Values estimated by a neural network

1. orthorhombic Co2In10LaCa (space group No. 38): ML-r2SCAN lattice vibrational free energy at 200 K -16.9 meV/atom
2. tetragonal ordered AlSb0.5P0.5 (space group No. 122): ML-r2SCAN ε_ionic 1.94